Machine-learning estimates, not calculations

Within ML-estimated r²SCAN+rVV10, the interface between Re (0001) and Ta-terminated Ta2AlC (0001) (remark: this method has passed no lab check, and failed one on pairs that react) is found to have a work of separation of 5.6 J/m^2. Within ML-estimated r²SCAN+rVV10, NbTe2 (10-1) [C2/m]/PdSi (011) [Pnma] is found to have a work of separation of 0.74 J/m^2. Pd (110) [Fm-3m]/FeNi (101) [P4/mmm] was studied in ML-estimated r²SCAN+rVV10, where its work of separation equals 3.85 J/m^2. Within ML-estimated r²SCAN+rVV10, K2SO4 (100) [Pnma]/SiS2 (100) [Ibam] is found to have a work of separation of 0.25 J/m^2. AlB2 (10-11) [P6/mmm]/KBr (110) [Fm-3m] was studied in ML-estimated r²SCAN+rVV10 (remark: this method failed a lab check: work of separation), where its work of separation equals 0.31 J/m^2. Within ML-estimated r²SCAN+rVV10, CoGa (110) [Pm-3m]/ScAs (100) [Fm-3m] is found to have a work of separation of 1.72 J/m^2. RbDyS2 (0001) [R-3m]/K2PtCl6 (111) [Fm-3m] was studied in ML-estimated r²SCAN+rVV10, where its work of separation equals 0.4 J/m^2. Within ML-estimated r²SCAN+rVV10, Cu (111) [Fm-3m]/Li2Se (110) [Fm-3m] (remark: this method failed a lab check: work of separation) is found to have a work of separation of 0.96 J/m^2.